# Predictions of a model fitted to DFT for possibly hypothetical materials (not first-principles results)

ML-r2SCAN meta-GGA run on AuScO2(IO3)2 (I-4m2) finished: m_h* = 4 m_e
ML-r2SCAN meta-GGA run on orthorhombic HoReB4 (No. 55) (remark: 4f levels left out) finished: predicted band gap = 0.0 eV
ML-r2SCAN meta-GGA run on rhombohedral BaZn2V2O8 (No. 148) finished: predicted band gap = 3.5 eV
ML-r2SCAN meta-GGA run on K3Sr4IF17 (P-1) finished: m_h* = 23 m_e